Estimated by a model fitted to DFT

[ML-predicted r2SCAN+rVV10] Fm-3m ScSb(100) on top of P42/mnm CoGa3(001): interfacial work of separation = 1.92 J/m2
[ML-predicted r2SCAN+rVV10] P42/mnm MoO2(001) on top of R-3m BaTiF6(01-12) (remark: this method failed a lab check: work of separation): interfacial work of separation = 0.9 J/m2
[ML-predicted r2SCAN+rVV10] Fm-3m NdSe(100) on top of P63/mmc Pt2Si3(10-10): interfacial work of separation = 1.72 J/m2
[ML-predicted r2SCAN+rVV10] Fd-3m NdPt2(100) on top of Pnma SrRuO3(010): interfacial work of separation = 4.68 J/m2
[ML-predicted r2SCAN+rVV10] P6/mmm ThIr5(0001) on top of Fm-3m CsH(100) (remark: this method failed a lab check: work of separation): interfacial work of separation = 1.88 J/m2
[ML-predicted r2SCAN+rVV10] Im-3m W(110) on top of Cmcm YGe3(021): interfacial work of separation = 3.46 J/m2
[ML-predicted r2SCAN+rVV10] Fm-3m Co2MnSi(110) on top of P21/c LaTaO4(001) (remark: this method failed a lab check: work of separation): interfacial work of separation = 0.95 J/m2
[ML-predicted r2SCAN+rVV10] Ru(0001) on NbO(110) (niobium monoxide structure) (remark: this method has passed no lab check, and failed one on pairs that react): interfacial work of separation = 3.71 J/m2
[ML-predicted r2SCAN+rVV10] Pm-3m Ni3Ge(111) on top of Cmcm SrSn(010): interfacial work of separation = 1.67 J/m2
[ML-predicted r2SCAN+rVV10] Pm-3m YbIn(100) on top of F-43m InSb(110) (remark: this method failed a lab check: work of separation): interfacial work of separation = 1.56 J/m2
[ML-predicted r2SCAN+rVV10] Fm-3m HoTe(100) on top of P-3m1 BaMg2As2(10-11) (remark: this method failed a lab check: work of separation): interfacial work of separation = 0.74 J/m2
[ML-predicted r2SCAN+rVV10] Cmcm FeAl6(001) on I4/mcm Mo5Ge3(110): interfacial work of separation = 3.32 J/m2
[ML-predicted r2SCAN+rVV10] P4/mmm FePt(101) on top of Fm-3m BaO(100) (remark: this method failed a lab check: work of separation): interfacial work of separation = 0.71 J/m2
[ML-predicted r2SCAN+rVV10] Pm-3m CsBr(100) on top of F-43m HfPdSn(100): interfacial work of separation = 0.78 J/m2
[ML-predicted r2SCAN+rVV10] Pnma HfSi(210) on top of Fm-3m Cs2TeCl6(100) (remark: this method failed a lab check: work of separation): interfacial work of separation = 0.41 J/m2
[ML-predicted r2SCAN+rVV10] P6/mmm HfB2(0001) on top of Im-3m Ta(111): interfacial work of separation = 5.5 J/m2
[ML-predicted r2SCAN+rVV10] Pa-3 PtP2(100) on top of Pnma Sb2Se3(100): interfacial work of separation = 0.67 J/m2
[ML-predicted r2SCAN+rVV10] film of Ba(110) on SrF2(110) (fluorite structure) (remark: this method failed a lab check: a work of adhesion's change between two substrates): interfacial work of separation = 0.46 J/m2
[ML-predicted r2SCAN+rVV10] P63/mmc AuSn(0001) on top of P-6m2 ZrTe(10-10): interfacial work of separation = 1.1 J/m2
[ML-predicted r2SCAN+rVV10] film of Al(001) on WO2(100) (tugarinovite structure) (remark: this method has passed no lab check, and failed one on pairs that react): interfacial work of separation = 2.08 J/m2
[ML-predicted r2SCAN+rVV10] Pmmn Cu3Al(100) on top of P63/mmc Zr(0001): interfacial work of separation = 3.58 J/m2
[ML-predicted r2SCAN+rVV10] P63/mmc Pm(0001) on top of R-3m Ti8C5(01-12): interfacial work of separation = 2.58 J/m2
[ML-predicted r2SCAN+rVV10] Fm-3m RbF(100) on Cmce KO(110): interfacial work of separation = 0.34 J/m2
[ML-predicted r2SCAN+rVV10] Pm-3m TiTc(111) on Fd-3m LiGa(111): interfacial work of separation = 3.25 J/m2